Q: What is the ML-estimated total thermal conductivity of ZrAlO3?
A: 9 W/(m K).